1. Si0.79B0.21O1.73N0.11 glass: ML-r²SCAN with HSE06's shift (remark: a learned potential made the glass; this method failed a lab check) predicted Tauc band gap 7.03 eV